Output of a DFT surrogate for known or invented materials (not first-principles results)

ZnSe/In0.375Al0.625As on AlSb(001) / ML-HSE06+SOC (remark: this method failed a lab check) / valence-band edge of ZnSe above that of In₀.₃₇₅Al₀.₆₂₅As: -0.4 eV